Properties predicted by machine learning:

Calculations on the copper(001)–Ca-ended calcium stannate (010) interface with ML-r2SCAN+rVV10 with HSE06 band edges yield an Ec − EF at the interface of 0.64 eV. With ML-r2SCAN+rVV10 with HSE06 band edges, we obtain for the molybdenum(110)–α-silicon nitride-structured silicon nitride (10−10) interface an Ec − EF at the interface of 3.63 eV. Calculations on the palladium(111)–boron oxide (01−11) interface with ML-r2SCAN+rVV10 with HSE06 band edges yield an Ec − EF at the interface of 3.77 eV. Calculations on the platinum(001)–lanthanum indate (100) interface with ML-r2SCAN+rVV10 with HSE06 band edges yield an Ec − EF at the interface of 2.04 eV. Calculations on the aluminum(111)–Zr-ended calcium zirconate (010) interface with ML-r2SCAN+rVV10 with HSE06 band edges yield an Ec − EF at the interface of 1.52 eV. With ML-r2SCAN+rVV10 with HSE06 band edges, we obtain for the tantalum(110)–tungsten trioxide (−101) interface an Ec − EF at the interface of -0.14 eV. Calculations on the bismuth(0001)–Sr-ended strontium zirconate (010) interface with ML-r2SCAN+rVV10 with HSE06 band edges yield an Ec − EF at the interface of 3.04 eV. Calculations on Cu(111) on Sr-ended SrZrO3(010) (orthorhombic perovskite structure) with ML-r2SCAN+rVV10 with HSE06 band edges yield an Ec − EF at the interface of 2.11 eV. With ML-r2SCAN+rVV10 with HSE06 band edges, we obtain for the nickel monoaluminide (110)–Sr-ended strontium zirconate (101) interface an Ec − EF at the interface of 1.29 eV. With ML-r2SCAN+rVV10 with HSE06 band edges, we obtain for the rhodium(001)–zinc oxide (11−20) interface an Ec − EF at the interface of 0.36 eV. Calculations on the bismuth(0001)–Hf-ended strontium hafnate (010) interface with ML-r2SCAN+rVV10 with HSE06 band edges yield an Ec − EF at the interface of 3.12 eV. With ML-r2SCAN+rVV10 with HSE06 band edges, we obtain for the molybdenum(110)–lithium fluoride (110) interface an Ec − EF at the interface of 5.43 eV. With ML-r2SCAN+rVV10 with HSE06 band edges, we obtain for the cadmium(0001)–yttrium disilicate (111) interface an Ec − EF at the interface of 2.40 eV. With ML-r2SCAN+rVV10 with HSE06 band edges, we obtain for Zn(0001) on CaCO3(10−14) (calcite structure) an Ec − EF at the interface of 3.49 eV. With ML-r2SCAN+rVV10 with HSE06 band edges, we obtain for the thallium(0001)–yttrium oxyfluoride (0001) interface an Ec − EF at the interface of 2.44 eV. Calculations on Pb(001) on In2O3(01−12) (corundum structure) with ML-r2SCAN+rVV10 with HSE06 band edges yield an Ec − EF at the interface of -0.26 eV. With ML-r2SCAN+rVV10 with HSE06 band edges, we obtain for the rhenium(0001)–SrO-ended strontium titanate (001) interface an Ec − EF at the interface of 0.64 eV. Calculations on the indium(101)–lithium metasilicate (100) interface with ML-r2SCAN+rVV10 with HSE06 band edges yield an Ec − EF at the interface of 3.10 eV. With ML-r2SCAN+rVV10 with HSE06 band edges, we obtain for the bismuth(0001)–lithium gallate (100) interface an Ec − EF at the interface of 1.79 eV. With ML-r2SCAN+rVV10 with HSE06 band edges, we obtain for the scandium(0001)–lithium gallate (100) interface an Ec − EF at the interface of 0.62 eV. Calculations on the zirconium(0001)–thorium dioxide (111) interface with ML-r2SCAN+rVV10 with HSE06 band edges yield an Ec − EF at the interface of 1.49 eV. Calculations on the scandium trialuminide (111)–Ca-ended calcium titanate (010) interface with ML-r2SCAN+rVV10 with HSE06 band edges yield an Ec − EF at the interface of 0.30 eV. With ML-r2SCAN+rVV10 with HSE06 band edges, we obtain for the zinc(0001)–antimony trioxide (100) interface an Ec − EF at the interface of 1.14 eV. With ML-r2SCAN+rVV10 with HSE06 band edges, we obtain for Pt3Sn(111) on Sc2O3(110) (bixbyite structure) an Ec − EF at the interface of 2.86 eV.